# Neural-network predictions for real and hypothetical materials

ML-r²SCAN+rVV10 with HSE06 band edges run on Pnma YScO3(001)/R-3m Ba2PCl(01-12) junction, lattice match 2 finished: conduction offset (film less substrate) = 2.16 eV
ML-r²SCAN+rVV10 with HSE06 band edges run on Pna21 ZnSiN2(010) on C2/m AlNbO4(20-1) finished: conduction offset (film less substrate) = 1.11 eV
ML-r²SCAN+rVV10 with HSE06 band edges run on P-3m1 HfS2(0001)/P63mc PbI2(0001) junction finished: conduction offset (film less substrate) = -0.66 eV
ML-r²SCAN+rVV10 with HSE06 band edges run on Fm-3m NaF(100)/F-43m InP(111)B junction finished: conduction offset (film less substrate) = 2.74 eV
ML-r²SCAN+rVV10 with HSE06 band edges run on P4/nmm NdSF(001)/P42/mnm SnO2(101) junction, lattice match 2 (remark: 4f levels left out) finished: conduction offset (film less substrate) = 0.70 eV
ML-r²SCAN+rVV10 with HSE06 band edges run on P63/mmc MoSe2(0001)/Fm-3m SrS(100) junction finished: conduction offset (film less substrate) = -1.95 eV
ML-r²SCAN+rVV10 with HSE06 band edges run on Pnma YScO3(001)/Fm-3m CaTe(100) junction finished: conduction offset (film less substrate) = 2.03 eV
ML-r²SCAN+rVV10 with HSE06 band edges run on Cmcm BaPdS2(110)/R-3m Sr3V2O8(0001) junction finished: conduction offset (film less substrate) = -1.70 eV
ML-r²SCAN+rVV10 with HSE06 band edges run on Fm-3m LiI(110) on Cm ScAl3N4(010) [wurtzite (11-20)] finished: conduction offset (film less substrate) = 0.00 eV
ML-r²SCAN+rVV10 with HSE06 band edges run on P63mc BeO(11-20)/Pm-3m Ca3PN(110) junction finished: conduction offset (film less substrate) = 2.22 eV
ML-r²SCAN+rVV10 with HSE06 band edges run on Pnma SrZrO3(010) on F-43m CdTe(110) finished: conduction offset (film less substrate) = 1.79 eV
ML-r²SCAN+rVV10 with HSE06 band edges run on Fm-3m KBr(110)/Fm-3m ThO2(110) junction finished: conduction offset (film less substrate) = -0.59 eV
ML-r²SCAN+rVV10 with HSE06 band edges run on Pnma LaYO3(100) on Pm-3m KZnF3(110) finished: conduction offset (film less substrate) = 1.93 eV
ML-r²SCAN+rVV10 with HSE06 band edges run on Fm-3m NaCl(110)/Fm-3m SrF2(110) junction finished: conduction offset (film less substrate) = -0.29 eV
ML-r²SCAN+rVV10 with HSE06 band edges run on Fd-3m Mg2GeO4(110)/Fm-3m SrF2(110) junction finished: conduction offset (film less substrate) = -1.73 eV
ML-r²SCAN+rVV10 with HSE06 band edges run on C2/c CaGa4O7(100) on I-42d ZnCN2(110) finished: conduction offset (film less substrate) = -1.24 eV